Estimates for ideal, clean interfaces

{"compound": "hexagonal Ti2InN (10-10)/chalcopyrite AgGaTe2 (101) interface", "method": "estimated r2SCAN+rVV10", "remark": "this method failed a lab check: work of separation", "work of separation [J/m²]": 0.96}
{"compound": "trigonal SiO2 (10-10)/hexagonal SrIn2P2 (0001) interface", "method": "estimated r2SCAN+rVV10", "work of separation [J/m²]": 2.36}
{"compound": "Im-3m Cr(100) on P63/mmc Dy(10-10)", "method": "estimated r2SCAN+rVV10", "work of separation [J/m²]": 2.59}
{"compound": "β-Mn-type Mo3Al2C (100)/cubic Mo3Si (100) interface", "method": "estimated r2SCAN+rVV10", "work of separation [J/m²]": 5.21}
{"compound": "tetragonal TiH2 (101)/orthorhombic BaPd (111) interface", "method": "estimated r2SCAN+rVV10", "work of separation [J/m²]": 1.27}
{"compound": "Fm-3m TaN(100) on R-3m NaTlO2(10-14)", "method": "estimated r2SCAN+rVV10", "remark": "this method failed a lab check: work of separation", "work of separation [J/m²]": 2.88}
{"compound": "fcc Au (100)/hexagonal Nb3Se4 (10-10) interface", "method": "estimated r2SCAN+rVV10", "work of separation [J/m²]": 1.61}
{"compound": "Pm-3m SrMg(100) on Fm-3m LiI(100)", "method": "estimated r2SCAN+rVV10", "remark": "this method failed a lab check: work of separation", "work of separation [J/m²]": 0.46}
{"compound": "cubic NiMnSb (111)/orthorhombic W2C (101) interface", "method": "estimated r2SCAN+rVV10", "work of separation [J/m²]": 4.16}
{"compound": "P6322 Ni3N(0001) on Pm-3m YbHg(111)", "method": "estimated r2SCAN+rVV10", "work of separation [J/m²]": 2.91}
{"compound": "orthorhombic Cr3C2 (001)/trigonal Ta2C (0001) interface", "method": "estimated r2SCAN+rVV10", "work of separation [J/m²]": 5.44}
{"compound": "orthorhombic Zr3AlN (001)/TaN (10-10) [P-62m] interface", "method": "estimated r2SCAN+rVV10", "work of separation [J/m²]": 4.07}